Surrogate-model predictions

Q: What does surrogate hybrid DFT (HSE06) give for a pair made of an O vacancy defect and Ni on the Al site in alpha-Al₂O₃ [R3̄c] (remark: shallow levels aren't counted)?
A: The (+/0) level relative to the valence band maximum is 3.88 eV.

Task: estimate the surrogate hybrid DFT (HSE06) result for a pair made of Te on the As site and F on the As site in cubic GaAs.
Answer: binding energy of the complex (energy released on pairing) for neutral pair from neutral constituents 0.59 eV

Task: estimate the ML-estimated hybrid DFT (HSE06) result for a pair made of Si on the La site and Ga on the O site in hexagonal La₂O₃ [P3̄m1].
Answer: binding energy of the complex (energy released on pairing) for Ga_O[2−] + Si_La[−] ⇌ (Ga_O–Si_La)[3−] 1.71 eV

Task: estimate the estimated hybrid DFT (HSE06) result for a pair made of Ga on the P site and C on the P site in zinc-blende InP.
Answer: binding energy of the complex (energy released on pairing) for C_P[−] + Ga_P[2+] ⇌ (C_P–Ga_P)[+] 0.98 eV

Q: What does surrogate hybrid DFT (HSE06) give for a pair made of a Cl interstitial defect and Ge on the Zr site in m-ZrO₂?
A: The binding energy of the complex (energy released on pairing) for Fermi level at the host's own trapped hole's level is 0.5 eV.

Task: estimate the ML-estimated hybrid DFT (HSE06) result for a pair made of a Na interstitial defect and Zr on the Si site in β-Si₃N₄.
Answer: binding energy of the complex (energy released on pairing) for Zr_Si[2−] + Naᵢ[−] ⇌ (Zr_Si–Naᵢ)[3−] 0.31 eV

Task: estimate the surrogate DFT (r2SCAN) result for Siᵢ migration in tetragonal SnO (q = +4).
Answer: migration barrier 1.42 eV

Task: estimate the surrogate DFT (r2SCAN) result for diffusion of Zn-site Zr via Zn vacancies in wurtzite ZnO (q = 0).
Answer: migration barrier 1.41 eV

Task: estimate the estimated hybrid DFT (HSE06) result for a pair made of a N vacancy defect and Se on the N site in Si₂N₂O [Cmc2₁] (remark: shallow levels aren't counted).
Answer: (2+/+) level relative to the valence band maximum 2.11 eV

Task: estimate the ML-predicted hybrid DFT (HSE06) result for O on C's site next to interstitial Fe in 3C-SiC [F-43m] (remark: shallow levels aren't counted).
Answer: (+/0) level relative to the valence band maximum 1.94 eV

Q: What does ML-predicted hybrid DFT (HSE06) give for a pair made of a Na interstitial defect and a substitutional Zn impurity in diamond cubic Si?
A: The binding energy of the complex (energy released on pairing) for neutral pair from neutral constituents is 1.58 eV.

Q: What does estimated hybrid DFT (HSE06) give for P on Cu's site next to a vacancy of Cu in Cu2O [Pn-3m]?
A: The binding energy of the complex (energy released on pairing) for neutral pair from neutral constituents is 1.68 eV.